- Sc2Pt4InAl [P-3m1]: ML-DFT (r2SCAN) formation energy -1.1 eV per atom
- Ba2 Dy1 Se5 Y1 [Cmc2₁]: ML-DFT (r2SCAN) electronic permittivity by r2SCAN 5.9
- Ba2 O1 Te1 [P4/nmm], Cl_Te: ML-hybrid DFT (HSE06) (remark: further charges may be stable) transition level above valence band (+1/0) 2.6 eV
- Pr2B5 [C2/c]: ML-DFT (r2SCAN) shear modulus 69 GPa
- Bi1 C2 O6 Tl1 [P2₁], Oᵢ: ML-r²SCAN with HSE06 band edges (remark: further charges may be stable) transition level above valence band (0/-1) 1.6 eV
- SiBN:H glass (8 at.% Si, 28 at.% B, 40 at.% N and 24 at.% H, ρ = 1.950 g/cm³): ML-r²SCAN+rVV10 (remark: a learned potential made the glass) Young's modulus 104 GPa
- Mg₀.₃₁₂₅Zn₀.₆₈₇₅O/Al₀.₆₈₇₅Ga₀.₃₁₂₅N, coherently strained to (0001)-oriented AlN: ML-HSE06 + spin-orbit coupling (remark: this method failed a lab check) hole barrier from the first layer into the second 0.4 eV
- Cu(001) on top of LaGaO₃(120): ML-r²SCAN+rVV10 (remark: this method failed a lab check) work of separation 1.2 J/m²
- Cu1 O2 Rh1 [R-3m], Mg_Cu: ML-hybrid DFT (HSE06) (remark: further charges may be stable) transition level above valence band (+1/0) 2.1 eV
- Ba1 Np1 O6 Pb1 [P312]: ML-DFT (r2SCAN) hole mass 19 m_e
- NaMnO2 [I-42d]: ML-HSE06, on the structure from r²SCAN+U electronic permittivity 3.5
- CdCl₂(0001)/Ba₂ZrS₄(101) junction: ML-r²SCAN+rVV10 with HSE06 band edges valence offset (film less substrate) -3.4 eV
- Hf2Zr2Sn2N3 [C2/m]: ML-DFT (r2SCAN) shear modulus 71 GPa
- potassium tetratitanate [C2/c]: ML-r²SCAN+U and HSE06 static dielectric constant 19
- MgMn3Cu3OF11 [P21/c]: ML-r²SCAN+U bulk modulus 92 GPa
- Rb₂PbCl₆(110)/HfSe₂(0001) junction: ML-r²SCAN+rVV10 with HSE06 band edges valence offset (film less substrate) -2.2 eV
- LaGa₀.₇₅Sc₀.₂₅O₃/LaScO₃, coherently strained to (001)-oriented BaSnO₃: an ML model of a dielectric-dependent hybrid + spin-orbit coupling (remark: this method failed a lab check) electron barrier from the first layer into the second 0.1 eV
- VPdAu6 [P4/mmm]: ML-DFT (r2SCAN) resistivity at 300 K 27 μΩ cm
- CuS₂(100) on top of CaF₂(111): ML-r²SCAN+rVV10 (remark: this method failed a lab check) work of separation 0.3 J/m²
- zinc-nickel-phosphorus glass (56 at.% Zn, 8 at.% Ni and 36 at.% P): ML-DFT (r2SCAN) (remark: a learned potential made the glass) formation energy -0.1 eV/atom
- Cu2 Ge1 Ni1 Te4 [I-42m], (211)-oriented surface: ML-r²SCAN+rVV10 work function 5.1 eV
- Ag2 Ca1 O5 Y2 [P2₁/m]: ML-hybrid DFT (HSE06) predicted band gap 3.6 eV
- barium pentatitanate [Cmcm]: ML-DFT (r2SCAN) predicted band gap 3.0 eV
- In1 Ta1 Ti2 [P4/mmm]: ML-DFT (r2SCAN) plasma frequency 3.4 eV